Neural-network predictions for possibly hypothetical materials (not calculations).

Compound; Method; Remark; Work of separation [J/m2]
K(110)–rhombohedral perovskite-type LaAlO₃(112̄0) interface; ML-r2SCAN+rVV10; this method failed a lab check; 0.48
Ag(001)–rock salt-type TiC(110) interface; ML-r2SCAN+rVV10; this method failed a lab check; 2.37
Cu(001)–fluorite-type ThO₂(111) interface; ML-r2SCAN+rVV10; this method failed a lab check; 1.02
Sb(0001)–Si-terminated A15-type Mo₃Si(110) interface; ML-r2SCAN+rVV10; this method failed a lab check; 1.21